Surrogate-model predictions for real and hypothetical materials (not calculations).

ML-r²SCAN+rVV10 gives the (13-41) surface of Mg4ZnS5 (space group R3m) (from the bulk band edges) an ionization energy of 6.40 eV. ML-r²SCAN+U predicts that Lu2MgPO6 (111) (space group P21/c) (from the bulk band edges) has an ionization energy of 4.64 eV. ML-HSE predicts that Ba5Bi2S2 (110) (space group Cmc21) (from the bulk band edges) has an ionization energy of 3.25 eV. ML-HSE predicts that Cd2Si2As3Sb (001) (space group P-1) (from the bulk band edges) has an ionization energy of 4.81 eV. ML-r²SCAN predicts that the (001) surface of V2O5·H2O (space group P1) (from the bulk band edges) has an ionization energy of 7.68 eV. ML-r²SCAN gives MgIn2Sb2Te (110) (space group Cmc21) (from the bulk band edges) an ionization energy of 5.04 eV. ML-HSE gives the (010) surface of SrMg6Zn2O9 (space group Pmn21) (from the bulk band edges) an ionization energy of 6.00 eV. ML-r²SCAN predicts that Tm2MoO6 (20-1) (space group C2/c) (from the bulk band edges) (remark: 4f levels left out) has an ionization energy of 7.06 eV. ML-HSE gives CaMnOSe (010) (space group Cmc21) (from the bulk band edges) an ionization energy of 5.79 eV. ML-r²SCAN predicts that a (010) slab of barium pyroarsenate (Ba2As2O7) (space group C2/m) (from the bulk band edges) has an ionization energy of 5.30 eV. ML-HSE gives a (100) slab of tricesium antimonide (Cs3Sb) (space group Fm-3m) (from the bulk band edges) an ionization energy of 1.86 eV. ML-HSE predicts that Si4Sn4Se3S9 (111) (space group P1) (from the bulk band edges) has an ionization energy of 5.94 eV. ML-r²SCAN+rVV10 predicts that the (0001) surface of Ca2Mg2Zn5Sb6 (space group P-3m1) (from the bulk band edges) has an ionization energy of 4.13 eV. ML-HSE predicts that Ca2CeRuO6 (010) (space group Pc) (from the bulk band edges) has an ionization energy of 5.49 eV. ML-HSE predicts that NiMoF6 (21-34) (space group R-3) (from the bulk band edges) has an ionization energy of 8.05 eV. ML-r²SCAN predicts that the (100) surface of AgS (space group Pnnm) (from the bulk band edges) has an ionization energy of 5.63 eV. ML-HSE gives Ag2Si2SnS6 (13-1) (space group C2/m) (from the bulk band edges) an ionization energy of 5.88 eV. ML-HSE gives AgMg2WO6 (1-10) (space group P1) (from the bulk band edges) an ionization energy of 7.19 eV. ML-HSE gives Ni(BBr4)Br (100) (space group C2/c) (from the bulk band edges) an ionization energy of 7.32 eV. ML-r²SCAN predicts that a (10-10) slab of boron monoarsenide (BAs) (space group P63mc) (from the bulk band edges) has an ionization energy of 4.57 eV. ML-HSE predicts that Bi2MgTe4 (110) (space group Fd-3m) (from the bulk band edges) has an ionization energy of 5.54 eV. ML-HSE gives a (011) slab of iron(III) arsenate (FeAsO4) (space group Pnma) (from the bulk band edges) an ionization energy of 9.47 eV. ML-r²SCAN gives Sr8ZrSi2O14 (001) (space group C2) (from the bulk band edges) an ionization energy of 3.78 eV. ML-HSE predicts that Pr4N2Te3 (001) (space group Pnma) (from the bulk band edges) (remark: 4f levels left out) has an ionization energy of 4.77 eV. ML-r²SCAN predicts that Cs5PaS5 (110) (space group C2) (from the bulk band edges) has an ionization energy of 3.38 eV. ML-HSE predicts that LaHW2O8 (010) (space group C2/m) (from the bulk band edges) has an ionization energy of 8.15 eV. ML-r²SCAN+rVV10 predicts that ordered Ba3As0.5P1.5 (01-15) (space group R3) (from the bulk band edges) has an ionization energy of 2.77 eV. ML-r²SCAN+U gives Tl4Fe2O5 (10-1) (space group C2/c) (from the bulk band edges) an ionization energy of 4.76 eV. ML-r²SCAN predicts that Sr2CuInO3Se (101) (space group P4/nmm) (from the bulk band edges) has an ionization energy of 3.48 eV. ML-r²SCAN predicts that a (103) slab of palladium disulfide (PdS2) (space group I-42d) (from the bulk band edges) has an ionization energy of 5.58 eV. ML-r²SCAN gives Mg2YPN4 (011) (space group P21/m) (from the bulk band edges) an ionization energy of 3.49 eV. ML-HSE predicts that KLa2AuO5 (111) (space group P4/mbm) (from the bulk band edges) has an ionization energy of 5.71 eV.